Surrogate-model predictions:

Se0.6Sb0.22Ge0.11As0.07 glass by an ML model of a learned potential -> density 4.66 g/cm³
ScAs (100) (Fm-3m) deposited on CdSe (110) (F-43m), fit 3 by ML-r2SCAN+rVV10 with HSE06 band edges (remark: this method failed a lab check) -> electron barrier 0.04 eV